Surrogate-model predictions

hexagonal La2O3 in P-3m1, N on O's site next to Na on La's site
functional: estimated HSE06 hybrid DFT
remark: shallow levels aren't counted
trap level Et − Ev (+3/+5): 0.94 eV

diamond cubic Si, As_Si–Fe_i complex
functional: ML-estimated HSE06 hybrid DFT
remark: shallow levels aren't counted
trap level Et − Ev (+1/+2): 0.29 eV

corundum (Al2O3), Ta_Al–H_i complex
functional: ML-HSE06 hybrid DFT
remark: shallow levels aren't counted
trap level Et − Ev (-3/-2): 7.99 eV

ferroelectric orthorhombic HfO2, P_O–H_i complex
functional: surrogate HSE06 hybrid DFT
remark: shallow levels aren't counted
trap level Et − Ev (0/+2): 2.41 eV